Machine-learning estimates, not calculations

| Formula | Functional | Remark | Interface separation energy [J/m2] |
|---|---|---|---|
| Pm-3m Cu3Au(110) on R-3 ZnSnF6(01-12) | ML-r2SCAN+rVV10 | this method failed a lab check: work of separation | 0.62 |
| film of TaNi2(112) [I4/mmm] on WC(10-10) [P-6m2] | ML-r2SCAN+rVV10 | - | 5.17 |
| film of WC(10-10) [P-6m2] on HfSe2(0001) [P-3m1] | ML-r2SCAN+rVV10 | this method failed a lab check: work of separation | 0.4 |
| Fm-3m YB12(111) on Im-3m Ta(110) | ML-r2SCAN+rVV10 | - | 7.52 |